Rough figures, taken from calculations and perturbed at random

With approximate hybrid DFT (HSE06), we obtain for a Zr-on-Hf substitution neighboring an Y-on-Hf substitution in monoclinic HfO2 (P2_1/c, #14) a transition level ε(0/1-) measured from the VBM of 0.89 eV. Calculations on a Li-on-Ga substitution neighboring a Be-on-Ga substitution in monoclinic Ga2O3 with approximate hybrid DFT (HSE06) (remark: the host may rearrange around Be_Ga–Li_Ga(+2); the host may rearrange around Be_Ga–Li_Ga(+1)) yield a transition level ε(2+/1+) measured from the VBM of 0.29 eV.